# Surrogate-model predictions for real and hypothetical materials (not calculations)

We ran ML-r2SCAN with HSE06 band edges on a $\mathrm{N_{Ge}}$ center in AsGePZn (Cc, no. 9) (remark: further charges may be stable) and found that its transition level ε(0/-1) measured from the VBM is 0.89 eV.
When a $\mathrm{Sb_{Te}}$ center in HgTe$_{2}$Th (R$\bar{3}$, no. 148) is calculated with ML-r2SCAN+rVV10 with HSE06 band edges (remark: further charges may be stable), the transition level ε(0/-1) measured from the VBM is 0.11 eV.
We ran ML-r2SCAN+rVV10 with HSE06 band edges on a $\mathrm{Ca_{Rb}}$ center in MgRbTe$_{3}$Y (Cmcm, no. 63) (remark: further charges may be stable) and found that its transition level ε(0/-1) measured from the VBM is 2.38 eV.
We ran ML-HSE on a $\mathrm{O_{i}}$ center in CaO$_{4}$Sn$_{2}$ (Imma, no. 74) (remark: further charges may be stable) and found that its transition level ε(0/-1) measured from the VBM is 0.96 eV.
When Nb on Zr's site in Zr2SeS3 (C2/m) is calculated with ML-HSE (remark: further charges may be stable), the transition level ε(0/-1) measured from the VBM is 1.27 eV.
When Al on Si's site in Zn2Si2SbAs3 (C2) is calculated with ML-r2SCAN with HSE06 band edges (remark: further charges may be stable), the transition level ε(0/-1) measured from the VBM is 0.01 eV.
We ran ML-HSE on a $\mathrm{H_{i}}$ center in Ag$_{3}$F$_{6}$Na$_{3}$O$_{6}$W$_{2}$ (R$\bar{3}$, no. 148) (remark: further charges may be stable) and found that its transition level ε(0/-1) measured from the VBM is 3.08 eV.
We ran ML-r2SCAN with HSE06 band edges on a $\mathrm{Mg_{Al}}$ center in ordered Ga$_{0.75}$Al$_{0.25}$P (I$\bar{4}$2m, no. 121) (remark: further charges may be stable) and found that its transition level ε(0/-1) measured from the VBM is 0.05 eV.
When a $\mathrm{V_{Ca}}$ center in BaCaS$_{3}$Zn (Cmcm, no. 63) is calculated with ML-HSE (remark: further charges may be stable), the transition level ε(0/-1) measured from the VBM is 0.75 eV.
We ran ML-r2SCAN with HSE06 band edges on a $\mathrm{Li_{Mg}}$ center in GeMgN$_{2}$ (Pna2$_{1}$, no. 33) (remark: further charges may be stable) and found that its transition level ε(0/-1) measured from the VBM is 1.04 eV.
We ran ML-r2SCAN+rVV10 with HSE06 band edges on a $\mathrm{F_{O}}$ center in NiO$_{2}$ (P$\bar{3}$m1, no. 164) (remark: further charges may be stable) and found that its transition level ε(0/-1) measured from the VBM is 1.86 eV.
We ran ML-HSE on C on Sb's site in Cs6Na3GaSb4 (R-3m) (remark: further charges may be stable) and found that its transition level ε(0/-1) measured from the VBM is 1.19 eV.
We ran ML-HSE on a $\mathrm{Se_{As}}$ center in Al$_{3}$As$_{5}$Ba$_{3}$ (R$\bar{3}$c, no. 167) (remark: further charges may be stable) and found that its transition level ε(0/-1) measured from the VBM is 1.91 eV.
We ran ML-HSE on a $\mathrm{N_{i}}$ center in Ba$_{2}$N$_{3}$Nb (Cmce, no. 64) (remark: further charges may be stable) and found that its transition level ε(0/-1) measured from the VBM is 1.73 eV.
We ran ML-r2SCAN with HSE06 band edges on a $\mathrm{V_{Be}}$ center in Al$_{2}$Be$_{3}$S$_{8}$Si (P$\bar{4}$, no. 81) (remark: further charges may be stable) and found that its transition level ε(0/-1) measured from the VBM is 1.27 eV.
We ran ML-r2SCAN with HSE06 band edges on a $\mathrm{As_{O}}$ center in GaNbO$_{6}$Sr$_{2}$ (I4/m, no. 87) (remark: further charges may be stable) and found that its transition level ε(0/-1) measured from the VBM is 2.70 eV.
When a $\mathrm{V_{Y}}$ center in C$_{14}$H$_{8}$Fe$_{2}$Y$_{6}$O (C2/c, no. 15) is calculated with ML-r2SCAN+rVV10 with HSE06 band edges (remark: further charges may be stable), the transition level ε(0/-1) measured from the VBM is 0.50 eV.
We ran ML-r2SCAN with HSE06 band edges on a $\mathrm{Al_{Si}}$ center in O$_{4}$SiSr$_{2}$ (P2$_{1}$/c, no. 14) (remark: further charges may be stable) and found that its transition level ε(0/-1) measured from the VBM is 1.43 eV.
When a $\mathrm{V_{H}}$ center in C$_{6}$H$_{3}$Cl$_{2}$OTl (P2$_{1}$/c, no. 14) is calculated with ML-r2SCAN+rVV10 with HSE06 band edges (remark: further charges may be stable), the transition level ε(0/-1) measured from the VBM is 2.01 eV.
When V on Bi's site in BaMg2Bi2 (P-3m1) is calculated with ML-r2SCAN+rVV10 with HSE06 band edges (remark: further charges may be stable), the transition level ε(0/-1) measured from the VBM is 0.50 eV.
We ran ML-HSE on a $\mathrm{V_{Au}}$ center in Au$_{4}$Ba$_{2}$HgO$_{10}$ (P$\bar{1}$, no. 2) (remark: further charges may be stable) and found that its transition level ε(0/-1) measured from the VBM is 1.55 eV.
When a $\mathrm{V_{Mg}}$ center in BiMg$_{2}$O$_{6}$P (Pnma, no. 62) is calculated with ML-HSE (remark: further charges may be stable), the transition level ε(0/-1) measured from the VBM is 1.01 eV.
We ran ML-DD-RSH-CAM on N on O's site in Bi2CuSbO6 (P21/c) (remark: further charges may be stable) and found that its transition level ε(0/-1) measured from the VBM is 1.63 eV.
When Li on Ca's site in Ca3HfZr2N6 (C2/m) is calculated with ML-DD-RSH-CAM (remark: further charges may be stable), the transition level ε(0/-1) measured from the VBM is 0.00 eV.
When a $\mathrm{Ba_{W}}$ center in BaN$_{2}$OW (P1, no. 1) is calculated with ML-HSE (remark: further charges may be stable), the transition level ε(0/-1) measured from the VBM is 0.66 eV.
We ran ML-HSE on a $\mathrm{N_{Se}}$ center in ordered Ba$_{0.875}$Sr$_{0.125}$Co$_{2}$GeSe$_{4}$ (P3$_{1}$21, no. 152) (remark: further charges may be stable) and found that its transition level ε(0/-1) measured from the VBM is 0.45 eV.
When a $\mathrm{Ga_{Ge}}$ center in F$_{2}$Ge$_{2}$Ho$_{3}$LiO$_{8}$ (C2/c, no. 15) is calculated with ML-HSE (remark: further charges may be stable; 4f levels left out), the transition level ε(0/-1) measured from the VBM is 1.14 eV.
We ran ML-r2SCAN with HSE06 band edges on V on Ti's site in Ca2TiO4 (Pnma) (remark: further charges may be stable) and found that its transition level ε(0/-1) measured from the VBM is 4.95 eV.
We ran ML-HSE on a $\mathrm{N_{O}}$ center in FOY (R$\bar{3}$m, no. 166) (remark: further charges may be stable) and found that its transition level ε(0/-1) measured from the VBM is 2.46 eV.
When a $\mathrm{Sb_{Te}}$ center in Cu$_{3}$Te$_{4}$V (P$\bar{4}$3m, no. 215) is calculated with ML-r2SCAN+rVV10 with HSE06 band edges (remark: further charges may be stable), the transition level ε(0/-1) measured from the VBM is 0.10 eV.
We ran ML-HSE on a $\mathrm{C_{O}}$ center in Ga$_{4}$O$_{5}$ (R$\bar{3}$m, no. 166) (remark: further charges may be stable) and found that its transition level ε(0/-1) measured from the VBM is 1.59 eV.
We ran ML-r2SCAN+rVV10 with HSE06 band edges on a $\mathrm{Ga_{Se}}$ center in CsKSe (Pnma, no. 62) (remark: further charges may be stable) and found that its transition level ε(0/-1) measured from the VBM is 2.27 eV.